A fitted model's guesses for materials that may not exist:

According to ML-hybrid DFT (HSE06), the (010) face of barium holmium indium selenide (Ba2HoInSe5) in Cmc21 (from the bulk band edges) (remark: 4f levels left out) has an ionization potential (IP) of 6.35 eV.
At the ML-hybrid DFT (HSE06) level, C13H19ClO3(010) surface in P21 (from the bulk band edges) shows an ionization potential (IP) of 6.14 eV.
According to ML-hybrid DFT (HSE06), the (001) face of calcium yttrium niobium oxide (Ca2YNbO6) in I4/m (from the bulk band edges) has an ionization potential (IP) of 6.09 eV.
According to ML-hybrid DFT (HSE06), the (031) face of magnesium scandium gallium selenide (Mg9Sc6Ga2Se21) in Amm2 (from the bulk band edges) has an ionization potential (IP) of 6.18 eV.
At the ML-hybrid DFT (HSE06) level, K2RbBiP2S8(001) surface in P21 (from the bulk band edges) shows an ionization potential (IP) of 5.42 eV.
At the ML-DFT (r2SCAN) level, the (110) surface of BaCa7F16 in Fm-3m (from the bulk band edges) shows an ionization potential (IP) of 7.65 eV.
According to ML-hybrid DFT (HSE06), GeSb3O6(100) surface in P21 (from the bulk band edges) has an ionization potential (IP) of 5.69 eV.
According to ML-hybrid DFT (HSE06), CaGeN2(100) surface in Im-3 (from the bulk band edges) has an ionization potential (IP) of 5.01 eV.